Rough figures, taken from calculations and perturbed at random

Calculations on Hf-site Mg adjacent to Hf-site Sn in monoclinic hafnium oxide (space group P2₁/c) with approximate HSE yield a (2-/4-) defect level below the bottom of the conduction band of 1.11 eV.